{"compound": "tetragonal Ba11Li3Cu2Sb6O32", "space_group": "No. 99", "method": "ML-HSE06 hybrid DFT", "predicted bandgap [eV]": 0.58}